Machine-learning estimates, not calculations

According to ML-predicted HSE06, Al on Hf's site next to a vacancy of Si in HfSiO4 in I41/amd (remark: shallow levels aren't counted) has a ε(-4/-5) referenced to the valence band edge of 3.53 eV.
According to ML-estimated HSE06, Ta substituting for Ga adjacent to the Ga interstitial in β-Ga2O3 (remark: shallow levels aren't counted) has a +5/+3 level, VBM-referenced of 2.45 eV.